## BeGaAsS (R3m)
ML-DFT-r2SCAN results
mean electron effective mass: 0.30 m_e

## NaTaxNb1−xO3 (x = 0.5)/SrSnO3 heterojunction, strained to NdScO3 (001)
an ML model of a dielectric-dependent hybrid + spin-orbit coupling results
remark: this method failed a lab check
hole barrier from the first layer into the second: 0.67 eV

## Rb15Ce3In2Sb10 (P-3m1)
ML-DFT-r2SCAN results
formation energy: -0.75 eV/atom

## ML Bi2Te3/As(0001) interface
ML-r²SCAN+rVV10 results
unrelaxed work of separation: 0.28 J/m²

## InxGa1−xAs (x = 0.375)/AlAs1−xPx (x = 0.875) heterojunction, strained to GaAs (001)
ML-HSE06 + spin-orbit coupling results
remark: this method failed a lab check
hole barrier from the first layer into the second: 1.00 eV

## MgSnF6 (R-3), As on F's site
ML-DFT-HSE06 results
remark: further charges may be stable
transition level above valence band (+1/0): 3.99 eV

## Sr2Sc4TaCoO12 (P2_1), (10-2) face, from the bulk band edges
ML-DFT-HSE06 results
ionization energy: 6.52 eV

## TlI(001)/YGe(001) stack
ML-r²SCAN+rVV10 results
remark: this method failed a lab check
work of separation: 0.86 J/m²

## Ni7(TeO3)6F2 (R-3)
ML-DFT-HSE06 results
electronic permittivity: 3.78

## Cs2Se (Fm-3m)
ML-r²SCAN+rVV10 results
remark: without LO-TO splitting
highest zone-center phonon frequency: 105 cm-1

## ordered In3.75Ga0.25As (Cmme)
ML-r²SCAN+rVV10 results
formation energy: -0.04 eV/atom

## S5Se6 (C2/m), (100) face
ML-DFT-r2SCAN results
surface energy: 0.06 J/m2

## Si5Sb12As8N20 (P4/mbm)
ML-DFT-HSE06 results
estimated band gap: 1.04 eV

## P4mm BaTiO3(100) on R-3m LiCoO2(10-14)
ML-r²SCAN+rVV10 results
remark: this method failed a lab check
work of separation: 2.72 J/m²

## LaIn6Pt2Rh3 (Cmcm), (130) face
ML-DFT-r2SCAN results
work function: 4.03 eV

## Ag(Sn) alloy at 900 K
ML-DFT-r2SCAN results
free energy of segregation to grain boundaries: -0.13 eV